Al0.875Ga0.125As0.9375P0.0625/In0.6875Al0.3125As0.4375P0.5625 on a (001) GaSb substrate
functional: ML-HSE06 with spin–orbit coupling
remark: this method failed a lab check
electron barrier from the first layer into the second: -0.1 eV

MgH3C5O3S (space group P-1), Mg migration by the vacancy mechanism, charge: 1, path: the easiest
functional: ML-HSE06 on a learned potential's paths
migration barrier: 1.4 eV

I4/mmm MoSi2(001) on Cmcm BaPd(010)
functional: ML-r²SCAN+rVV10
remark: this method failed a lab check
work of separation: 1.6 J/m²

La2InAlO6 (space group P21/c), V_O
functional: ML-r²SCAN with HSE06 band edges
remark: further charges may be stable
transition level above valence band (+1/0): 3.1 eV

TiAu5Zn4 (space group P4/mmm)
functional: ML-DFT (r2SCAN)
plasma frequency: 6.6 eV

monolayer MoSSe (S side down) on ZrSiTe
functional: ML-r²SCAN+rVV10 with HSE06 band edges
remark: this method failed a lab check
electron barrier: 0.6 eV

Li2AgScF6 (space group Fm-3m)
functional: ML-DFT (r2SCAN)
mean electron mass: 0.7 electron masses

La4RhSe3 (space group Cmmm)
functional: ML-r²SCAN+rVV10
predicted band gap: 0.0 eV

AlSb/InxGa1−xAs (x = 0.25) on a (001) In0.8125Ga0.1875P substrate
functional: ML-HSE06 with spin–orbit coupling
remark: this method failed a lab check
electron barrier from the first layer into the second: -0.6 eV

Ba2YTaS6 (space group Fm-3m)
functional: ML-r²SCAN+rVV10
predicted band gap: 0.8 eV

CaTbCuO3Cl (space group Pc)
functional: ML-r²SCAN and HSE06
static permittivity: 14

Se58Sb24Ge18 glass
functional: ML-r²SCAN+rVV10
remark: a learned potential made the glass
density: 4.9 g/cm³

Hf0.57Si0.19Te0.18Ti0.06O2 glass
functional: ML-r²SCAN+rVV10
remark: a learned potential made the glass
Young's modulus: 99 GPa

solid solution of hafnium in aluminum at a temperature of 800 K
functional: ML-DFT (r2SCAN)
free energy of segregation to grain boundaries: -0.3 eV

Na2ZnSi5O12 (space group P2/c), V_Si, in the growth that favours it most
functional: ML-r²SCAN with HSE06 band edges
remark: further charges may be stable
formation energy with Fermi level in mid gap: 4.1 eV

Ba2Sr6Pt (space group Fm-3m)
functional: ML-DFT (r2SCAN)
plasma frequency: 2.0 eV

Ge6PdTe (space group Cmcm)
functional: ML-DFT (r2SCAN)
shear modulus: 32 GPa

In0.375Ga0.625As0.75P0.25/Al0.8125Ga0.1875As0.6875Sb0.3125 on a (001) AlSb substrate
functional: ML-HSE06 with spin–orbit coupling
remark: this method failed a lab check
hole barrier from the first layer into the second: 0.1 eV

KMgF3(110) on top of HfTe2(0001)
functional: ML-r²SCAN+rVV10
remark: this method failed a lab check
work of separation: 0.2 J/m²

amorphous Ga35Se65
functional: ML-hybrid DFT (HSE06)
remark: a learned potential made the glass
predicted gap without tail states: 2.3 eV

Mn4Ni15In(101) surface (space group P4/mmm)
functional: ML-DFT (r2SCAN)
work function: 4.3 eV

In3AsSe2S (space group Cm), (110) surface
functional: an ML model of the study of adsorption in HSE06+D4 (starting from r²SCAN+rVV10's structures)
adsorption energy of H by HSE06+D4: 0.2 eV

La6AlBi2 (space group P21/c), (10-2) surface
functional: ML-DFT (r2SCAN)
work function: 2.9 eV

Pt6Si(10-17) surface (space group R-3m)
functional: ML-DFT (r2SCAN)
work function: 5.5 eV